Machine-learning estimates, not calculations

Fm-3m KBr(110) on R-3 CaSnO3(10-14)
functional: ML-predicted r2SCAN+rVV10
W_sep: 0.57 J/m^2

Cu3TaS4(110) covered by YSi(111)
functional: ML-predicted r2SCAN+rVV10
remark: this method failed a lab check: work of separation
W_sep: 1.27 J/m^2

TiO2(101) (I4_1/amd) covered by Zn2PN3(100)
functional: ML-predicted r2SCAN+rVV10
W_sep: 0.71 J/m^2

Ni3Se2(01-12) covered by TiC(100)
functional: ML-predicted r2SCAN+rVV10
W_sep: 0.75 J/m^2

I4/mmm Mn2Au(103) on P21/m TaSe3(10-1)
functional: ML-predicted r2SCAN+rVV10
W_sep: 1.13 J/m^2

AlInP2(100) [zincblende (110)] covered by Pt(110)
functional: ML-predicted r2SCAN+rVV10
remark: this method failed a lab check: work of separation
W_sep: 3.31 J/m^2

CsAu(110) covered by ZrC(100)
functional: ML-predicted r2SCAN+rVV10
remark: this method failed a lab check: work of separation
W_sep: 0.66 J/m^2

SrS(100) covered by Co2B(110)
functional: ML-predicted r2SCAN+rVV10
remark: this method failed a lab check: work of separation
W_sep: 1.35 J/m^2

P63/mmc La(0001) on P63/mmc WSe2(0001)
functional: ML-predicted r2SCAN+rVV10
remark: this method failed a lab check: work of separation
W_sep: 1.1 J/m^2

Mg(0001) on SnO2(101)
functional: ML-predicted r2SCAN+rVV10
remark: this method failed a lab check: a work of adhesion's change between two substrates
W_sep: 5.17 J/m^2

I4/mmm NbGa3(112) on I4/mmm TiGa3(112)
functional: ML-predicted r2SCAN+rVV10
W_sep: 3.17 J/m^2

YScO3(100) covered by CoAl(110)
functional: ML-predicted r2SCAN+rVV10
remark: this method failed a lab check: work of separation
W_sep: 1.42 J/m^2